Machine-learning estimates, not calculations

| formula | method | remark | work of separation [J/m²] |
|---|---|---|---|
| cubic CoAl(111)/hexagonal WSe2(0001) junction | ML-r2SCAN+rVV10 | this method failed a lab check: work of separation | 1.2 |
| Pbcm PbO(100) on R3m Sb2TeSe2(0001) | ML-r2SCAN+rVV10 | - | 0.3 |
| cubic Fe4N(111)/tetragonal TiAl3(001) junction | ML-r2SCAN+rVV10 | - | 4.1 |
| cubic MgPd(100)/tetragonal HfO2(001) junction | ML-r2SCAN+rVV10 | this method failed a lab check: work of separation | 1.4 |
| orthorhombic Sb2S3(100)/tetragonal TmOI(001) junction | ML-r2SCAN+rVV10 | - | 0.2 |
| Fm-3m Ag(110) on Fm-3m GeTe(111) | ML-r2SCAN+rVV10 | this method failed a lab check: work of separation | 1.1 |
| P63/mmc Ti2InN(10-10) on P4/mmm MnGa(001) | ML-r2SCAN+rVV10 | - | 2.1 |
| cubic Ni3Ge(100)/cubic PaAs(100) junction | ML-r2SCAN+rVV10 | - | 4.1 |
| hexagonal Hf(10-10)/cubic ThGe(100) junction | ML-r2SCAN+rVV10 | - | 2.7 |
| I4/mcm Ta2Ni(110) on Im-3m Nb(110) | ML-r2SCAN+rVV10 | - | 4.8 |
| monoclinic InNbO4(110)/rhombohedral LaAlO3(11-20) junction | ML-r2SCAN+rVV10 | - | 2.2 |
| cubic Ca(111)/cubic NdCd(100) junction | ML-r2SCAN+rVV10 | - | 1.5 |
| cubic TmAu(111)/hexagonal YCu5(0001) junction | ML-r2SCAN+rVV10 | - | 3 |
| tetragonal ZrO2(001)/SiC(110) (F-43m) junction | ML-r2SCAN+rVV10 | - | 2.9 |
| cubic FeNi3(100)/cubic V(110) junction | ML-r2SCAN+rVV10 | - | 6.4 |
| cubic RuAl(100)/cubic K(100) junction | ML-r2SCAN+rVV10 | - | 1.4 |
| tetragonal Nb5Si3(101)/orthorhombic Ta3N5(001) junction | ML-r2SCAN+rVV10 | this method failed a lab check: work of separation | 3.4 |
| orthorhombic Nb5B6(010)/tetragonal Rb2CaH4(001) junction | ML-r2SCAN+rVV10 | this method failed a lab check: work of separation | 0.6 |
| Pm-3m LaPb3(110) on Immm Nb3B4(001) | ML-r2SCAN+rVV10 | - | 2.5 |
| Pb(111) bonded to BaF2(111) | ML-r2SCAN+rVV10 | this method failed a lab check: a work of adhesion's change between two substrates | 0.3 |
| cubic HoTe(100)/hexagonal LaSeF(10-12) junction | ML-r2SCAN+rVV10 | this method failed a lab check: work of separation | 1 |
| orthorhombic Ru5Si3(010)/orthorhombic NiGe(001) junction | ML-r2SCAN+rVV10 | - | 3.1 |
| cubic Pt(100)/orthorhombic WP2(111) junction | ML-r2SCAN+rVV10 | - | 3.9 |
| SnSe(100) (Pnma)/rhombohedral BaTiF6(11-20) junction | ML-r2SCAN+rVV10 | - | 0.2 |
| rhombohedral GeTe(11-20)/cubic Mg3P2(110) junction | ML-r2SCAN+rVV10 | - | 1 |
| cubic Pd3Sn(110)/tetragonal AgIn5Se8(001) junction | ML-r2SCAN+rVV10 | this method failed a lab check: work of separation | 1.5 |
| tetragonal Ba2ZnN2(110)/tetragonal CuGaSe2(101) junction | ML-r2SCAN+rVV10 | - | 1.2 |
| P-6m2 MoC(10-10) on Pnnm FeSe2(010) | ML-r2SCAN+rVV10 | this method failed a lab check: work of separation | 1.5 |
| trigonal CaCd2P2(10-11)/monoclinic Ag2ZnSiS4(010) junction | ML-r2SCAN+rVV10 | - | 0.6 |
| trigonal Ti6O(0001)/cubic HoHg(111) junction | ML-r2SCAN+rVV10 | - | 3.1 |
| tetragonal Pd4S(110)/monoclinic Ag2ZnSiO4(010) junction | ML-r2SCAN+rVV10 | this method failed a lab check: work of separation | 2.3 |
| cubic Be2C(111)/tetragonal Cu2ZnSnS4(100) junction | ML-r2SCAN+rVV10 | - | 0.6 |